| formula | space group | method | mean lattice thermal conductivity with one isotope of each element at 300 K by the Boltzmann equation in r2SCAN [W/(m K)] |
|---|---|---|---|
| Bi2 Ca7 S10 | P1 | ML-r2SCAN | 1.81 |